compound	space group	case	method	result
trigonal Ca10BeSiSn4Sb4	P-3m1, No. 164	calculated at 300 K	ML-r²SCAN+rVV10	lattice thermal conductivity without isotope scattering 1.71 W/mK
Sr4OF6	P63mc	at 300 K	ML-r²SCAN+rVV10	lattice thermal conductivity without isotope scattering 3.3 W/mK
hexagonal Y2CS	P63/mmc, No. 194	temperature: 300	ML-r2SCAN	Tr(κ_L)/3 of the isotopically pure material at 300 K (BTE, r2SCAN functional) 11.2 W/mK
triclinic ThK4O4	P-1, No. 2	temperature: 300	ML-r2SCAN	Tr(κ_L)/3 of the isotopically pure material at 300 K (BTE, r2SCAN functional) 1.63 W/mK
monoclinic IrAg3La11LiO21	P21/c, No. 14	calculated at 300 K	ML-r2SCAN	lattice thermal conductivity without isotope scattering 1.59 W/mK
tetragonal SnCs4S4	I-4, No. 82	temperature: 300	ML-r²SCAN+rVV10	Tr(κ_L)/3 of the isotopically pure material at 300 K (BTE, r2SCAN functional) 0.39 W/mK
trigonal Sm2GeBr2	P-3m1, No. 164	-	ML-r²SCAN+rVV10	Tr(κ_L)/3 of the isotopically pure material at 300 K (BTE, r2SCAN functional) 5.0 W/mK
hexagonal Bi9HgLa2As3S22	P63/mcm, No. 193	calculated at 300 K	ML-r²SCAN+rVV10	lattice thermal conductivity without isotope scattering 0.68 W/mK
BeSn4Te5	P1	at 300 K	ML-r²SCAN+rVV10	lattice thermal conductivity without isotope scattering 0.91 W/mK
tetragonal Cs4SiTe4	P42/nmc, No. 137	calculated at 300 K	ML-r²SCAN+rVV10	lattice thermal conductivity without isotope scattering 0.36 W/mK
rhombohedral Ca2Ge7O16	R-3, No. 148	calculated at 300 K	ML-r2SCAN	lattice thermal conductivity without isotope scattering 5.0 W/mK
triclinic Zn2TiBa2Si2O11	P-1, No. 2	temperature: 300	ML-r2SCAN	Tr(κ_L)/3 of the isotopically pure material at 300 K (BTE, r2SCAN functional) 1.87 W/mK
rhombohedral Ge2S3	R3, No. 146	temperature: 300	ML-r2SCAN	Tr(κ_L)/3 of the isotopically pure material at 300 K (BTE, r2SCAN functional) 1.61 W/mK
triclinic TiHf3O8	P-1, No. 2	calculated at 300 K	ML-r2SCAN	lattice thermal conductivity without isotope scattering 4.5 W/mK
CuCIrS4	Imma	at 300 K	ML-r2SCAN	lattice thermal conductivity without isotope scattering 11.4 W/mK
orthorhombic Al2PoO5	Pnnm, No. 58	-	ML-r²SCAN+rVV10	Tr(κ_L)/3 of the isotopically pure material at 300 K (BTE, r2SCAN functional) 6.7 W/mK
RbHo2AgSe4	Cmcm	at 300 K	ML-r²SCAN+rVV10	lattice thermal conductivity without isotope scattering 1.64 W/mK
Ag2HgGeSe2S2	Fmm2	temperature: 300	ML-r²SCAN+rVV10	Tr(κ_L)/3 of the isotopically pure material at 300 K (BTE, r2SCAN functional) 0.320 W/mK
monoclinic CuSrAsO4	P21/c, No. 14	calculated at 300 K	ML-r2SCAN	lattice thermal conductivity without isotope scattering 1.41 W/mK
monoclinic Co4Mg4Ca9O17	Pm, No. 6	-	ML-r2SCAN	Tr(κ_L)/3 of the isotopically pure material at 300 K (BTE, r2SCAN functional) 4.9 W/mK
orthorhombic NbK7As4	Pmn21, No. 31	calculated at 300 K	ML-r²SCAN+rVV10	lattice thermal conductivity without isotope scattering 0.54 W/mK
triclinic IrLaBaCsO6	P-1, No. 2	-	ML-r2SCAN	Tr(κ_L)/3 of the isotopically pure material at 300 K (BTE, r2SCAN functional) 1.50 W/mK
CoWTeO6	P42nm	at 300 K	ML-r2SCAN	lattice thermal conductivity without isotope scattering 4.7 W/mK
BaFe2Nb4O14	P-1	at 300 K	ML-r²SCAN+U	lattice thermal conductivity without isotope scattering 1.73 W/mK